Machine-learning estimates, not calculations

Crystal, Space group, System, Functional, Remark, Result
4H-silicon carbide, -, Si-vacancy pair (Si_C–V_C), ML-predicted hybrid DFT (HSE06), shallow levels aren't counted, transition level above valence band (+2/+1) 1.49 eV
monoclinic hafnium oxide, "P2_1/c, monoclinic", N-Sn pair (N_O–Sn_Hf), ML-hybrid DFT (HSE06), shallow levels aren't counted, transition level above valence band (+5/+4) 0.57 eV